Formula	Space group	Theory	C66 [GPa]
Y2ZrSi3Tc15	Imm2, orthorhombic	ML-r2SCAN meta-GGA	59.5
Zn2TaNbO6	P2_1/m, monoclinic	ML-r2SCAN+U	67.4